Within ML-r2SCAN and r2SCAN+rVV10, Cs2 Sb2 Si1 (Ibam) is found to have a static permittivity of 9.5. The (001) surface of BaCaO2 (Pnma) (from the bulk band edges) was studied in ML-HSE06, where its ionization energy equals 5.92 eV. Ca1 F4 K1 Tl1 (I4mm) was studied in ML-r2SCAN+rVV10, where its mean electron mass equals 0.78 m_e. the In<sub>0.3125</sub>Al<sub>0.5625</sub>Ga<sub>0.125</sub>N/In<sub>0.0625</sub>Al<sub>0.875</sub>Ga<sub>0.0625</sub>N interface, pseudomorphic on GaN(10−10) was studied in ML-HSE06 + spin-orbit coupling (remark: this method failed a lab check), where its electron barrier from the first layer into the second equals 1.05 eV. Cr4 Ho1 O24 Tb3 Te4 (Cmcm) was studied in ML-r2SCAN+U, where its energy of formation equals -2.38 eV/atom. A Li substitutional on Ca in calcium cyanamide (R-3m) was studied in ML-DD-RSH-CAM (remark: further charges may be stable), where its transition level above valence band (0/-1) equals 1.30 eV. Ge3OS2 (P-3m1) was studied in ML-r2SCAN+rVV10, where its bulk modulus equals 35.2 GPa. Within ML-r2SCAN+rVV10, non-crystalline indium aluminum zirconium oxide (In<sub>0.46</sub>Al<sub>0.28</sub>Zr<sub>0.26</sub>O<sub>1.63</sub>) (remark: a learned potential made the glass) is found to have a formation energy of -2.70 eV/atom.